Machine-learning estimates, not calculations

Calculations on one Zr atom in place of a host Si atom and an interstitial Fe atom side by side in alpha-quartz SiO2 [P3221] with ML-estimated HSE06 (remark: shallow levels aren't counted) yield a thermodynamic charge transition level (-1/-2) from the valence band of 7.68 eV.